According to ML-HSE06 + spin-orbit coupling, the GaAs0.3125P0.6875/In0.0625Ga0.9375As heterojunction, strained to Al0.875Ga0.125As (001) (remark: this method failed a lab check) has a CBO (second layer − the first layer) of -0.27 eV.
At the ML-HSE06 + spin-orbit coupling level, the In0.125Ga0.875As/InP heterojunction, strained to GaAs0.6875P0.3125 (110) (remark: this method failed a lab check) shows a CBO (second layer − the first layer) of -0.17 eV.
According to ML-HSE06 + spin-orbit coupling, the GaAs/Si0.40625Ge0.59375 heterojunction, strained to Ge (110) (remark: this method failed a lab check) has a CBO (second layer − the first layer) of -0.09 eV.
At the ML-HSE06 + spin-orbit coupling level, the In0.1875Ga0.8125As0.3125Sb0.6875/Al0.25Ga0.75Sb heterojunction, strained to GaAs0.125Sb0.875 (001) (remark: this method failed a lab check) shows a CBO (second layer − the first layer) of 0.59 eV.
At the ML-HSE06 + spin-orbit coupling level, the Hg0.0625Zn0.9375S/InAs heterojunction, strained to In0.125Al0.875Sb (110) (remark: this method failed a lab check) shows a CBO (second layer − the first layer) of -0.22 eV.
According to ML-HSE06 + spin-orbit coupling, the In0.375Ga0.625As/In0.1875Al0.8125Sb heterojunction, strained to GaAs (001) (remark: this method failed a lab check) has a CBO (second layer − the first layer) of 0.31 eV.
At the ML-HSE06 + spin-orbit coupling level, the In0.4375Al0.1875Ga0.375As0.625P0.375/In0.125Ga0.875As heterojunction, strained to GaAs (110) (remark: this method failed a lab check) shows a CBO (second layer − the first layer) of -0.18 eV.
According to ML-HSE06 + spin-orbit coupling, In0.375Al0.375Ga0.25P/InAs0.1875P0.8125 on GaAs(001) (remark: this method failed a lab check) has a CBO (second layer − the first layer) of -0.41 eV.
At the ML-HSE06 + spin-orbit coupling level, the Ge0.9375Sn0.0625/Si0.625Ge0.375 heterojunction, strained to Ge (001) (remark: this method failed a lab check) shows a CBO (second layer − the first layer) of -0.42 eV.
According to ML-HSE06 + spin-orbit coupling, the GaAs0.75Sb0.25/In0.5Ga0.5As heterojunction, strained to Al0.4375Ga0.5625As0.625Sb0.375 (110) (remark: this method failed a lab check) has a CBO (second layer − the first layer) of -0.19 eV.
According to ML-HSE06 + spin-orbit coupling, the In0.75Ga0.25As0.625P0.375/Zn0.125Cd0.5Mg0.375S0.9375Se0.0625 heterojunction, strained to InP (001) (remark: this method failed a lab check) has a CBO (second layer − the first layer) of 0.47 eV.
At the ML-HSE06 + spin-orbit coupling level, the In0.8125Ga0.1875As/InAs0.4375P0.5625 heterojunction, strained to InP (110) (remark: this method failed a lab check) shows a CBO (second layer − the first layer) of 0.21 eV.
According to ML-HSE06 + spin-orbit coupling, the MgS0.9375Te0.0625/Si0.03125Ge0.96875 heterojunction, strained to ZnSe (001) (remark: this method failed a lab check) has a CBO (second layer − the first layer) of -0.40 eV.
According to ML-HSE06 + spin-orbit coupling, In0.125Ga0.875As/Al0.0625Ga0.9375Sb on AlAs0.375Sb0.625(001) (remark: this method failed a lab check) has a CBO (second layer − the first layer) of 0.83 eV.
At the ML-HSE06 + spin-orbit coupling level, the In0.75Al0.25As/Zn0.375Cd0.1875Mg0.4375S0.375Se0.625 heterojunction, strained to GaAs (001) (remark: this method failed a lab check) shows a CBO (second layer − the first layer) of 0.34 eV.
According to ML-HSE06 + spin-orbit coupling, the InAs/Al0.5Ga0.5As0.375Sb0.625 heterojunction, strained to GaSb (001) (remark: this method failed a lab check) has a CBO (second layer − the first layer) of 1.03 eV.